Surrogate-model predictions

With ML-estimated HSE06, we obtain for the $\mathrm{Y_{Al}}$–$\mathrm{As_{N}}$ center in 2H-AlN an association energy (($\mathrm{As_{N}}$–$\mathrm{Y_{Al}}$)$^{×}$ from $\mathrm{As_{N}}^{×}$ + $\mathrm{Y_{Al}}^{×}$, energy cost of separating the pair) of -0.19 eV.
With ML-predicted HSE06, we obtain for the $\mathrm{Sb_{In}}$–$\mathrm{Fe_{Zn}}$ center in ZnGaInO$_4$ (space group P2/m, No. 10) (ordered arrangement of the alloy atoms) an association energy (neutral defects, energy cost of separating the pair) of 0.06 eV.
Calculations on the $\mathrm{P_{B}}$–$\mathrm{F_{N}}$ center in zinc-blende BN with surrogate HSE06 yield an association energy (($\mathrm{F_{N}}$–$\mathrm{P_{B}}$)$^{••}$ from $\mathrm{F_{N}}^{×}$ + $\mathrm{P_{B}}^{••}$, energy cost of separating the pair) of 2.02 eV.
Calculations on the $\mathrm{O_{i}}$–$\mathrm{Li_{i}}$ center in monoclinic Ga$_2$O$_3$ with ML-HSE06 yield an association energy (Fermi level at the host's own trapped hole's level, energy cost of separating the pair) of -0.18 eV.
Calculations on the $\mathrm{N_{C}}$–$\mathrm{Al_{Si}}$ center in 4H-SiC with estimated HSE06 yield an association energy (Fermi level at the conduction band minimum, energy cost of separating the pair) of 0.96 eV.
With ML-HSE06, we obtain for Al on Si's site next to B on Si's site in HfSiO4 (space group I41/amd) an association energy (($\mathrm{Al_{Si}}$–$\mathrm{B_{Si}}$)$^{×}$ from $\mathrm{Al_{Si}}$′ + $\mathrm{B_{Si}}^{•}$, energy cost of separating the pair) of 1.09 eV.
With ML-predicted HSE06, we obtain for the $\mathrm{H_{i}}$–$\mathrm{Co_{i}}$ center in diamond-cubic Ge an association energy (Fermi level at the conduction band minimum, energy cost of separating the pair) of 0.98 eV.
With surrogate HSE06, we obtain for the $\mathrm{Y_{Al}}$–$\mathrm{Lu_{Al}}$ center in alpha-Al$_2$O$_3$ (space group R$\bar{3}$c, No. 167) an association energy (($\mathrm{Lu_{Al}}$–$\mathrm{Y_{Al}}$)$^{×}$ from $\mathrm{Lu_{Al}}^{×}$ + $\mathrm{Y_{Al}}^{×}$, energy cost of separating the pair) of 0.07 eV.